Surrogate-model predictions

cubic YAg(111) covered by hexagonal WB2(0001) by ML-predicted r²SCAN+rVV10 -> W_sep 3.17 J/m2
hexagonal Nb3S4(11-20) covered by orthorhombic ScGe(111) by ML-predicted r²SCAN+rVV10 -> W_sep 1.36 J/m2
orthorhombic Bi2Al4O9(010) covered by trigonal MgBe2N2(10-11) by ML-predicted r²SCAN+rVV10 -> W_sep 0.55 J/m2
Ca(111) on ScN(001) (rock salt structure) by ML-predicted r²SCAN+rVV10 (remark: this method failed its lab check) -> W_sep 0.96 J/m2
tetragonal AgAlTe2(110) covered by orthorhombic RbO(011) by ML-predicted r²SCAN+rVV10 -> W_sep 0.27 J/m2
hexagonal NbN(10-10) covered by tetragonal V3B2(110) by ML-predicted r²SCAN+rVV10 -> W_sep 4.4 J/m2
orthorhombic Mg2PN3(100) covered by trigonal BaSb2O6(11-20) by ML-predicted r²SCAN+rVV10 -> W_sep 1.44 J/m2
tetragonal TiAl3(112) covered by cubic Ni3Si(100) by ML-predicted r²SCAN+rVV10 -> W_sep 4.69 J/m2
Pnma Cs2S(100) on P21/m HfS3(001) by ML-predicted r²SCAN+rVV10 -> W_sep 0.37 J/m2
P63mc ZnO(10-10) on R-3m ScAlCO(01-12) by ML-predicted r²SCAN+rVV10 -> W_sep 1.58 J/m2
ZrSi(210)–CuZn(110) interface by ML-predicted r²SCAN+rVV10 (remark: this method has passed no lab check, and failed one on pairs that react) -> W_sep 2.64 J/m2
hexagonal AlTi4N3(0001) covered by orthorhombic CaAg(010) by ML-predicted r²SCAN+rVV10 -> W_sep 2.17 J/m2